Machine-learning estimates, not calculations

crystal, theory, work of separation [J/m²]
Fm-3m silver(110)/P6/mmm ytterbium disilicide (11-20) junction, ML-r2SCAN+rVV10, 1.72
I-42d zinc tin phosphide (110)/Fm-3m sodium chloride (100) junction, ML-r2SCAN+rVV10, 0.33
C2/m niobium diarsenide (001)/Fm-3m calcium(111) junction, ML-r2SCAN+rVV10, 2.97
P6/mmm LaGa2(10-11)/P4/mmm titanium aluminide (101) junction, ML-r2SCAN+rVV10, 2.33